compound & symmetry & theory & remark & result \\
\hline
monoclinic CdGa$_2$Se$_4$ & Pc & ML-r²SCAN, quasi-harmonic to first order & - & mean linear thermal expansion coefficient at 300 K from r2SCAN 8.8 ppm/°C \\
a-Al$_2$O$_3$/crystalline Ru$_3$Pd interface & - & ML-r2SCAN & a learned potential made the glass; this method failed a lab check & effective metal work function 4.96 eV \\
non-crystalline Ge$_{24}$Te$_{40}$Se$_{36}$ & - & ML-r²SCAN with HSE06's shift & a learned potential made the glass; this method failed a lab check & predicted Tauc bandgap E$_g$ 0.96 eV \\
(NH4)2PO3Br & Pna21 & ML-r²SCAN+rVV10 & - & ΔH$_f$ -1.01 eV per atom \\
triclinic CsSe$_3$S$_3$ & P1 & ML-HSE06 & - & predicted bandgap 2.04 eV \\
cubic Mg$_2$Sn & Fm$\bar{3}$m & ML-SCAN & - & ΔH$_f$ -0.26 eV per atom \\
non-crystalline (La$_2$O$_3$)$_{0.509}$(Ta$_2$O$_5$)$_{0.213}$(Al$_2$O$_3$)$_{0.13}$(TiO$_2$)$_{0.148}$ & - & ML-r²SCAN+rVV10 & a learned potential made the glass & gravimetric density 6.32 g/cm^3 \\
interface of In$_{0.3125}$Ga$_{0.6875}$As$_{0.75}$Sb$_{0.25}$ with AlAs$_{1-x}$Sb$_x$ (x = 0.875) grown on In$_{0.4375}$Ga$_{0.5625}$As(001) & - & ML-HSE06 + SOC & this method failed a lab check & valence band step from AlAs$_{0.125}$Sb$_{0.875}$ to In$_{0.3125}$Ga$_{0.6875}$As$_{0.75}$Sb$_{0.25}$ -0.07 eV \\
P$\bar{3}$m1 Ge$_2$As$_2$Te$_5$ (0001)/Fm$\bar{3}$m CaF$_2$ (110) heterointerface & - & ML-r²SCAN+rVV10 with HSE06 band edges & - & valence band step from CaF$_2$ to Ge$_2$As$_2$Te$_5$ 4.20 eV \\
monoclinic Cu$_2$CaB$_2$O$_6$ & P2$_1$/c & ML-r2SCAN & - & modulus of rigidity (G) 37.4 GPa \\
Si0.125Sn0.875/In0.6875Ga0.3125P on InP(110) & - & ML-HSE06 + SOC & this method failed a lab check & valence band step from In$_{0.6875}$Ga$_{0.3125}$P to Si$_{0.125}$Sn$_{0.875}$ 1.17 eV \\
Fd$\bar{3}$m MgAl$_2$O$_4$ (110) covered by Fm$\bar{3}$m VN (100) & - & ML-r²SCAN+rVV10 with HSE06 band edges & this method failed a lab check & n-type SBH 3.18 eV \\
Ag24(NO4)(PO4)7 & I23 & ML-r2SCAN & - & ΔH$_f$ -1.07 eV per atom \\
non-crystalline Si$_{0.75}$La$_{0.25}$O$_{1.318}$N$_{0.372}$ & - & ML-HSE06 & a learned potential made the glass & predicted E$_g$ including tail states 4.62 eV \\
K4Al8Cu3Te16Au & P1 & ML-r2SCAN & - & bulk modulus B$_0$ 26.3 GPa \\
C30H30Dy2Nb2O16 & P-1 & ML-r²SCAN+rVV10 & - & effective mass (holes) 18.5 m0 \\